Estimated by a model fitted to DFT

Calculations on Im-3m V(110) on Fm-3m KBr(110) with surrogate r2SCAN+rVV10 (remark: this method failed a lab check: work of separation) yield a work of separation per unit area of 0.52 J m⁻². With surrogate r2SCAN+rVV10, we obtain for the Ti$_5$Te$_4$(100)/polar orthorhombic ZrO$_2$(110) interface (remark: this method failed a lab check: work of separation) a work of separation per unit area of 0.82 J m⁻². Calculations on the MgO(100)/CdSnAs$_2$(110) interface with surrogate r2SCAN+rVV10 yield a work of separation per unit area of 0.35 J m⁻². Calculations on the Ta$_2$C(01-11)/LaRh$_2$(100) interface with surrogate r2SCAN+rVV10 yield a work of separation per unit area of 3.97 J m⁻². With surrogate r2SCAN+rVV10, we obtain for R-3m PdCoO2(0001) on Pm-3m TbZn(111) a work of separation per unit area of 5.14 J m⁻². Calculations on the Ca$_4$Sb$_2$O(001)/Ag$_2$GeO$_3$(001) interface with surrogate r2SCAN+rVV10 yield a work of separation per unit area of 1.51 J m⁻². Calculations on the Sn(110)/V(110) interface with surrogate r2SCAN+rVV10 yield a work of separation per unit area of 2.83 J m⁻². Calculations on the PbZrO$_3$(001)/Sr$_3$Sn$_2$O$_7$(100) interface with surrogate r2SCAN+rVV10 yield a work of separation per unit area of 2.77 J m⁻². With surrogate r2SCAN+rVV10, we obtain for the Zr$_3$AlN(021)/SiO$_2$(001) (P4$_1$2$_1$2) interface (remark: this method failed a lab check: work of separation) a work of separation per unit area of 2.67 J m⁻². Calculations on P63/mmc Tm(0001) on Pnma Ir2Si(001) with surrogate r2SCAN+rVV10 yield a work of separation per unit area of 4.72 J m⁻². With surrogate r2SCAN+rVV10, we obtain for the Rb$_2$CaH$_4$(001)/LaBO$_3$(101) interface a work of separation per unit area of 0.4 J m⁻². Calculations on the VRh$_3$(110)/Pd$_4$S(100) interface with surrogate r2SCAN+rVV10 yield a work of separation per unit area of 4.33 J m⁻². Calculations on the Cu(100)/ThCu$_2$P$_2$(0001) interface with surrogate r2SCAN+rVV10 (remark: this method failed a lab check: work of separation) yield a work of separation per unit area of 2.04 J m⁻². Calculations on the PbTe(110)/SnO$_2$(110) interface with surrogate r2SCAN+rVV10 yield a work of separation per unit area of 0.96 J m⁻². Calculations on the ThCu$_2$P$_2$(10-11)/Bi$_2$O$_3$(10-1) interface with surrogate r2SCAN+rVV10 yield a work of separation per unit area of 0.83 J m⁻². Calculations on Be(0001) on OsO2(110) (rutile structure) with surrogate r2SCAN+rVV10 (remark: this method has passed no lab check, and failed one on pairs that react) yield an interface separation energy of 3.16 J m⁻².